Surrogate-model predictions

We ran ML-predicted r²SCAN+rVV10 on a FeSi(100) [P213]/CdZnTe2(100) [P-4m2] [zincblende (110)] junction and found that its work of separation is 1.23 J m⁻².

We ran ML-predicted r²SCAN+rVV10 on I41md NbAs(001) on R-3c Al2O3(0001) (remark: this method failed a lab check: work of separation) and found that its work of separation is 1.99 J m⁻².